Surrogate-model predictions

According to ML-predicted HSE06, As on O's site next to In on Ga's site in monoclinic Ga2O3 has a reaction energy gain for As_O(+1) + In_Ga(0) → As_O–In_Ga(+1) of -0.01 eV.

At the ML-HSE06 level, a nearest-neighbor pair of a Ta_Ga substitution and Re substituting for Ga in wurtzite GaN shows a binding energy (positive if they attract) (Fermi level at mid-gap) of -0.55 eV.

According to ML-HSE06, a V_O vacancy next to a nitrogen atom at an interstitial site in low quartz (SiO2) (remark: shallow levels aren't counted) has an energy of the +2/+1 transition below the conduction band bottom of 7.33 eV.

According to ML-estimated HSE06, Nb on Hf's site next to O on Hf's site in monoclinic HfO2 (remark: shallow levels aren't counted) has a transition level above valence band (-2/-3) of 4.16 eV.

At the ML-predicted HSE06 level, a nearest-neighbor pair of Pd replacing a Si atom and O in place of one C atom in 4H-SiC (remark: shallow levels aren't counted) shows a ε(+1/0) − E_V of 1.16 eV.

According to estimated HSE06, Se on Si's site next to interstitial Fe in silicon has a binding energy of the 0 complex of 0.57 eV.

According to ML-estimated HSE06, the nearest-neighbour configuration of an interstitial H atom and the W-on-Al substitution in theta-Al2O3 (remark: shallow levels aren't counted) has a ε(+4/+3) − E_V of 1.4 eV.

According to ML-estimated HSE06, C on O's site next to Ni on Zr's site in monoclinic ZrO2 has a defect-pair binding energy for C_O(-2) + Ni_Zr(-2) → C_O–Ni_Zr(-4) of -0.55 eV.

According to ML-predicted HSE06, O on N's site next to interstitial Cr in wurtzite AlN has a binding energy (attraction positive) for O_N(+1) + Cr_i(+2) → O_N–Cr_i(+3) of -1.44 eV.